We used a machine-learned model to estimate what the named method would give for every value below; these are not calculations or measurements. Some random noise has been added.

As for InGaAs2 (P-4m2) with the B interstitial sitting right next to Fe on the Ga sublattice, the pair dissociation energy (energy needed to split the neutral pair into isolated neutral defects) with estimated HSE06 comes out at 1.3 eV.
The estimated HSE06 result for the pair binding energy (neutral charge states, negative if unbound) of a complex of the F_i defect and the Co interstitial at nearest-neighbour separation in Al2O3 (R-3c) is 6.1 eV.
In the estimated HSE06 description of Bi on the S sublattice immediately neighbouring substitutional Li on the Mo site in bulk 2H-MoS2, the pair stabilization energy (energy saved by combining two neutral defects into a neutral complex) is 1.3 eV.
Checked the estimated HSE06 pair binding energy (energy of the isolated neutral defects minus that of the neutral pair) for a single Au atom replacing Ge as a nearest neighbour of a vacancy on the Ge sublattice in rutile GeO2 and got 2.1 eV.
The estimated r2SCAN+rVV10 functional places the separation energy per unit area (after relaxation, impurity kept on the side that minimizes the energy) for CuAu(101) on TaB(111) (CrB structure) with 5.5 B atoms per square nanometre between them (remark: this method has passed no lab check, and failed one on pairs that react) at 3.2 J/m².
We consider Cu at an interstitial site paired with Sb substituting for O at nearest-neighbour distance in α-Al2O3, for which the estimated HSE06 pair binding energy (energy of the isolated neutral defects minus that of the neutral pair) is 4.5 eV.
For a system consisting of substitutional Ba and a vacant lattice site side by side in Ge (Fd-3m), the estimated HSE06 defect binding energy (pair and separate parts all uncharged, positive means bound) is 2.81 eV.
Evaluating the minimum segregation energy (interface minus semiconductor interior, at the most favourable site) for an extra Au atom between lattice sites at the interface between Ni4B3 and Si(001) (remark: an idealized interface) with estimated r2SCAN gives -2.70 eV.
Our estimated r2SCAN estimate of the relaxed adhesion energy (work per area to split the interface, minimized over which surface keeps the impurity) for Ag(111) in contact with N-ended Ta2N(11-21) (ε-Fe2N structure) across an interface containing 0.80 ML of Cl (remark: not checked against measurements) is 1.25 J/m2.
The estimated HSE06 functional places the neutral-state binding energy for one Na atom adsorbed on the sheet and the Mo vacancy in adjacent positions in the monolayer MoS2 lattice at 2.2 eV.
Method: estimated r2SCAN; property: interfacial work of separation (both surfaces relaxed, impurity retained by the one that binds it more strongly); structure: the interface between Sn(100) and W5Si3-type Mo5Si3(101) containing B at a coverage of 0.75 ML (remark: not checked against measurements); value: 1.0 J/m².
For the pairwise binding energy for a single Ru interstitial taken up by the Te monovacancy in zinc-blende CdTe (remark: all defects neutral), the estimated HSE06 value is 1.65 eV.
For a system consisting of S occupying one Si site at the interface of Sr5Ge3 on Si(110) (remark: an idealized interface), the estimated r2SCAN interface segregation energy (referenced to the dopant inside the semiconductor, negative if the best interface site attracts it) is -4.20 eV.
This section concerns an extra C atom between lattice sites at the boundary between Si(111) and a film of VCoSi (remark: an idealized interface), whose segregation energy (final minus initial energy as the dopant leaves the semiconductor interior for the best interface site) in estimated r2SCAN is -2.0 eV.
Here the pair binding energy (energy of the isolated neutral defects minus that of the neutral pair) for one Hf atom in place of a host Ga atom as a nearest neighbour of a single Be atom replacing In in In0.5Ga0.5As, with In and Ga in alternate (001) planes (the real alloy is mostly random) is given by estimated HSE06 as 0.9 eV.
For Ta at an interstitial site at the junction of Fe and Ge(110) (remark: an idealized interface), the interface segregation energy (lowest-energy interface site minus semiconductor bulk site) at the estimated r2SCAN level of theory is -3.0 eV.
For a system consisting of the Zn-on-Si substitution as a nearest neighbour of the Te-on-Si substitution in Si (Fd-3m), the estimated HSE06 pair binding energy (neutral charge states, negative if unbound) is 2.53 eV.
For TeO2(101) (paratellurite structure) covered first with an amount of B equivalent to 0.43 ML and then with V(110) (remark: not checked against measurements), estimated r2SCAN gives the relaxed interfacial work of separation as about 2.64 J/m².
